Calculated results with some random noise added

o-hafnium oxide (space group Pca2₁), complex formed by a substitutional Sr impurity at the Hf site and a substitutional F impurity at the O site (Sr_Hf–F_O)
functional: approximate HSE06
binding energy for EF at midgap (positive means attraction): 0.7 eV